Calculated results with some random noise added

* HfO2 (Pca2_1), O–Si complex (O_{i}–Si_{Hf}): approximate HSE06 hybrid DFT binding energy (positive if they attract) (Si_Hf(0) + O_i(-2) → Si_Hf–O_i(-2)) 1.23 eV